1. AlBaGeF [P4/nmm, tetragonal], (114)-oriented surface: ML-DFT (r2SCAN) γ_surf 0.6 J m⁻²
2. ZnAl17Mn12Si10 [I4mm, tetragonal], (103)-oriented surface: ML-DFT (r2SCAN) γ_surf 1.8 J m⁻²